Neural-network predictions (not calculations)

* La4ZnIn12 (Im-3m): ML-r²SCAN visible transmittance T$_{vis}$ at a film thickness of 10 nm 21.7 %
* Ag$_2$AuMnSe$_4$ (I$\bar{4}$): ML-r²SCAN+rVV10 visible transmittance T$_{vis}$ at a film thickness of 10 nm 67.5 %